Surrogate-model predictions (not simulated directly).

With an ML model of the study of adsorption in HSE06+D4 (starting from r2SCAN's structures), we obtain for La4Pt2Sn5 (20-1) (space group C2/m) a ΔE_ads(CO) at the HSE06-D4 level of -1.23 eV.

Calculations on BaNi4Au (331) (space group F-43m) with ML-RPBE yield a RPBE adsorption energy of H of -0.55 eV.

With an ML model of the study of adsorption in HSE06+D4 (starting from r2SCAN's structures), we obtain for TmNi4P2 (211) (space group P42/mnm) an adsorption energy ΔE_O calculated with HSE06+D4 of -0.67 eV.

Calculations on BaPd3Bi2 (510) (space group C2/m) with ML-RPBE yield an energy of adsorption of OH (GGA-RPBE) of -0.27 eV.

With an ML model of the study of adsorption in HSE06+D4 (starting from r2SCAN's structures), we obtain for Nb4S (112) (space group P-421c) an adsorption energy ΔE_H calculated with HSE06+D4 of -1.30 eV.

Calculations on the (110) surface of WRu (space group Fd-3m) with ML-RPBE yield a RPBE adsorption energy of N of -1.46 eV.

With an ML model of the study of adsorption in HSE06 (starting from r2SCAN's structures), we obtain for Mg2ZnIn (111) (space group P4/mmm) a F adsorption energy (HSE06) of -1.68 eV.

Calculations on Gd2Cu (105) (space group I4/mmm) with ML-RPBE yield a RPBE adsorption energy of Cl of -2.73 eV.

Calculations on HfTe6Sn (110) (space group P4/mmm) with ML-RPBE yield a RPBE adsorption energy of N of 1.42 eV.

With ML-RPBE, we obtain for the (11-1) surface of BaCr4O7 (space group P21/c) an energy of adsorption of OH (GGA-RPBE) of -0.75 eV.

Calculations on ZnSc6Se8 (100) (space group Fm-3m) with ML-RPBE yield an energy of adsorption of CO (GGA-RPBE) of -0.56 eV.

Calculations on Pt15Pd2Pb4Bi8Te2 (0001) (space group R-3m) with ML-RPBE yield an energy of adsorption of OOH (GGA-RPBE) of 4.09 eV.

With ML-RPBE, we obtain for HoSn4Si2 (410) (space group Pnma) a RPBE adsorption energy of N of -0.29 eV.

With ML-r²SCAN, we obtain for Pd3Ag8 (001) (space group C2/m) a r²SCAN ΔE_ads(H) of -0.24 eV.

Calculations on Mg3ZnSe4 (102) (space group I-42m) with ML-r²SCAN yield a r²SCAN ΔE_ads(H) of 1.78 eV.

With ML-RPBE, we obtain for CaSiN2 (110) (space group Cmce) a RPBE adsorption energy of H of 0.19 eV.